A fitted model's guesses for materials that may not exist.

According to ML-DFT (r2SCAN), ScCo on SiGe(110) has an interface energy of -0.16 J/m².
According to ML-r2SCAN with hybrid band edges, the a-Si0.6Tb0.4O1.8/4H-SiC insulator-semiconductor interface (remark: a learned potential made the glass; this method failed a lab check; 4f levels left out) has an electron barrier of 1.86 eV.
According to ML-DFT (r2SCAN), amorphous W95Nb5 oxynitride with 50% N (remark: a learned potential made the glass) has a static dielectric constant of 18.7.
According to ML-r2SCAN+rVV10, amorphous Mo0.28Se0.72 (remark: a learned potential made the glass) has a formation energy of -0.46 eV/atom.
At the ML-r2SCAN+rVV10 level, C5Cl3N3OSe in C2/c, No. 15 shows a mean electron effective mass of 3.6 electron masses.
According to ML-r2SCAN+rVV10, Mg(0001) on an Y-terminated YB2(0001) substrate (remark: this method failed a lab check) has a work of separation of 1.73 J/m².
At the ML-DFT (r2SCAN) level, V2CrIr2CuAl2 in P-4m2 shows an estimated band gap of 0.00 eV.
At the ML-DFT (r2SCAN) level, a dilute Ge solute in Zr in Im-3m shows a heat of solution from its element of -1.13 eV.
According to ML-r2SCAN+rVV10 with HSE06 band edges, P-1 HfZrO4(101) [baddeleyite (-101)] on top of F-43m ZnS(110) has a valence offset (film less substrate) of -1.53 eV.
According to ML-r2SCAN+rVV10 with HSE06 band edges, RhTe2/PtSe2 monolayer (remark: this method failed a lab check) has an electron barrier of 0.83 eV.
At the ML-DFT (r2SCAN) level, the (010) surface of AgInGe2Se6 in Cc shows a surface energy of 0.32 J/m².
At the ML-DFT (r2SCAN) level, amorphous Ag0.51Sn0.28Ge0.21 (remark: a learned potential made the glass) shows a static dielectric constant of 23.9.
At the ML-r2SCAN+rVV10 level, Sb2Sr4Te in R-3m, No. 166 shows a mean electron effective mass of 0.53 electron masses.
At the ML-DFT (r2SCAN) level, the (10-11) facet of SrBAsO5 (strontium boroarsenate) in P31, No. 144 shows an ionization potential of 6.83 eV.
At the ML-r2SCAN+rVV10 level, the P63/mmc Zr2N2S(0001)/P21/c Bi2O3(10-1) interface (remark: this method failed a lab check) shows a work of separation of 0.87 J/m².
According to ML-r2SCAN+rVV10, Pd(111) on a LaPO4(010) substrate (remark: this method failed a lab check) has a work of separation of 0.71 J/m².